Estimated by a model fitted to DFT

- Fm-3m Fe3Si(110) on P63mc AlN(0001)B: ML-predicted r²SCAN+rVV10 (remark: this method failed a lab check: work of separation) work of separation (WoS) 2.22 J/m²